Estimates for ideal, clean interfaces

At the estimated r2SCAN+rVV10 level, the Ba(110)/C-terminated antiperovskite-structured Ti$_{3}$AlC(001) interface (remark: this method has passed no lab check, and failed one on pairs that react) shows an interface separation energy of 1.45 J/m^2.
At the estimated r2SCAN+rVV10 level, K$_{2}$Te(110) [Fm$\bar{3}$m] on an InSb(110) [F$\bar{4}$3m] substrate shows a work of separation per unit area of 0.39 J/m^2.
At the estimated r2SCAN+rVV10 level, P63/mmc Ho(0001) on C2/m Sc2Si2O7(110) (remark: this method failed a lab check: work of separation) shows a work of separation per unit area of 1.51 J/m^2.
At the estimated r2SCAN+rVV10 level, I4/mcm Ta2Ni(211) on Fm-3m TiC(100) shows a work of separation per unit area of 3.85 J/m^2.
According to estimated r2SCAN+rVV10, Mg$_{2}$PN$_{3}$(100) [Cmc2$_{1}$] on a Te$_{2}$SO$_{7}$(110) [Pmn2$_{1}$] substrate has a work of separation per unit area of 1.33 J/m^2.
At the estimated r2SCAN+rVV10 level, Im-3m Cs(110) on P42/mnm GeO2(100) (remark: this method failed a lab check: work of separation) shows a work of separation per unit area of 1.1 J/m^2.
According to estimated r2SCAN+rVV10, Mo$_{2}$C(010) [Pbcn] on a ScAlN$_{2}$(010) [Pmc2$_{1}$] [wurtzite (10-10)] substrate (remark: this method failed a lab check: work of separation) has a work of separation per unit area of 2.82 J/m^2.
According to estimated r2SCAN+rVV10, Pd(110) [Fm$\bar{3}$m] on a Hf$_{5}$Te$_{4}$(110) [I4/m] substrate has a work of separation per unit area of 3.02 J/m^2.
According to estimated r2SCAN+rVV10, SrH$_{2}$(100) [Pnma] on a RbNdO$_{2}$(10$\bar{1}$4) [R$\bar{3}$m] substrate has a work of separation per unit area of 0.73 J/m^2.
At the estimated r2SCAN+rVV10 level, Lu(10$\bar{1}$0) [P6$_{3}$/mmc] on a NbSe$_{2}$(0001) [P6$_{3}$/mmc] substrate shows a work of separation per unit area of 2.87 J/m^2.
At the estimated r2SCAN+rVV10 level, LaS(100) [Fm$\bar{3}$m] on a Li$_{2}$PdO$_{2}$(001) [Immm] substrate (remark: this method failed a lab check: work of separation) shows a work of separation per unit area of 0.98 J/m^2.
According to estimated r2SCAN+rVV10, PtGe(011) [Pnma] on a Sb$_{2}$Te$_{2}$Se(0001) [R$\bar{3}$m] substrate (remark: this method failed a lab check: work of separation) has a work of separation per unit area of 0.42 J/m^2.